{"compound": "AgSbSe", "space_group": "No. 198", "system": "neutral vacant Sb site, Sb-rich", "method": "ML-r2SCAN", "E_form [eV]": 0.89}
{"compound": "MgCd4S5", "space_group": "I-4", "system": "Mo on Mg's site", "method": "ML-r2SCAN+rVV10 with HSE06 band edges", "remark": "further charges may be stable", "ε(1+/0) − Ev [eV]": 1.91}
{"compound": "chromium niobate", "space_group": "No. 63", "system": "substitutional Mg on the Cr site", "method": "ML-DD-RSH-CAM", "remark": "further charges may be stable", "acceptor ionization energy (0/1-) [eV]": 1.73}
{"compound": "Ba2BiAlS5", "space_group": "P3m1", "system": "Al on Bi's site", "method": "ML-HSE06", "remark": "further charges may be stable", "ε(1+/0) − Ev [eV]": 0.34}